Formula  Space group  Functional  Remark  Result
KMnVGaF8  P4/nmm  ML-r2SCAN+U, with HSE06's ε∞  -  static dielectric constant ε0 9.2
1L-WSe2/Pt (100)  -  ML-r2SCAN+rVV10 with HSE06 band edges  this method failed a lab check  φBn 1.10 eV
B14H10FP3O  P-1  ML-r2SCAN+rVV10  -  formation energy per atom -0.31 eV/atom
KHSO4 (potassium acid sulfate)  P21/c  ML-HSE06 hybrid DFT  -  ε∞ 2.13